Estimated by a model fitted to DFT

With surrogate r²SCAN+rVV10, we obtain for Imma BaAg2(121) on Fm-3m Pd(111) a work of separation per unit area of 2.68 J m⁻².

With surrogate r²SCAN+rVV10, we obtain for I4/mcm Ta2Ni(211) on P63/mmc Cr2AlC(0001) a work of separation per unit area of 5.47 J m⁻².

Calculations on Fm-3m Ca(111) on Fm-3m Au(100) with surrogate r²SCAN+rVV10 yield a work of separation per unit area of 2.66 J m⁻².

With surrogate r²SCAN+rVV10, we obtain for R-3m LiPb(10-11) on P63/m Ti3Se4(11-20) a work of separation per unit area of 0.78 J m⁻².

Calculations on the FeSi-type RhSi(001)/Co(0001) interface with surrogate r²SCAN+rVV10 (remark: this method has passed no lab check, and failed one on pairs that react) yield an interface separation energy of 3.45 J m⁻².

With surrogate r²SCAN+rVV10, we obtain for P6/mmm NdGa2(10-12) on F-43m GaSb(100) (remark: this method failed a lab check: work of separation) a work of separation per unit area of 2.02 J m⁻².

With surrogate r²SCAN+rVV10, we obtain for the C(110) (diamond type)/Ca(001) interface (remark: this method failed its lab check) an interface separation energy of 2.8 J m⁻².

With surrogate r²SCAN+rVV10, we obtain for Pm-3m TiRu(110) on Cmcm TaB(010) a work of separation per unit area of 5.27 J m⁻².

Calculations on P3121 IrGe4(0001) on P-6m2 WC(10-11) with surrogate r²SCAN+rVV10 yield a work of separation per unit area of 3.44 J m⁻².

With surrogate r²SCAN+rVV10, we obtain for Im-3m Fe(100) on F-43m GaAs(100) (remark: this method failed a lab check: work of separation) a work of separation per unit area of 2.6 J m⁻².

With surrogate r²SCAN+rVV10, we obtain for Pm-3m MgAg(100) on F-43m GaP(110) (remark: this method failed a lab check: work of separation) a work of separation per unit area of 1.36 J m⁻².

Calculations on P212121 ZnO2H2(010) on P3121 GaPO4(0001) with surrogate r²SCAN+rVV10 yield a work of separation per unit area of 2.23 J m⁻².

With surrogate r²SCAN+rVV10, we obtain for I41/amd Mo2N(001) on Fm-3m CaS(100) (remark: this method failed a lab check: work of separation) a work of separation per unit area of 0.98 J m⁻².

With surrogate r²SCAN+rVV10, we obtain for I4/mmm VNi3(001) on Fm-3m Cs2ZrCl6(110) (remark: this method failed a lab check: work of separation) a work of separation per unit area of 0.5 J m⁻².

With surrogate r²SCAN+rVV10, we obtain for Fd-3m ZnAl2O4(100) on R-3m LiCoO2(10-14) a work of separation per unit area of 2.13 J m⁻².

With surrogate r²SCAN+rVV10, we obtain for Fm-3m KH(100) on Fm-3m K2Te(110) a work of separation per unit area of 0.26 J m⁻².